Surrogate-model predictions

compound  method  remark  work of separation [J/m²]
full-Heusler Co2MnGe(110)/monoclinic MgGeO3(110) stack  estimated r²SCAN+rVV10  this method failed a lab check: work of separation  0.92
cubic perovskite KMgH3(100)/orthorhombic PtO2(010) stack  estimated r²SCAN+rVV10  -  0.67
hexagonal ZrB2(11-20)/rhombohedral Y2C(10-14) stack  estimated r²SCAN+rVV10  -  2.87
tetragonal CoPt(001)/orthorhombic Na3AgO2(001) stack  estimated r²SCAN+rVV10  this method failed a lab check: work of separation  0.72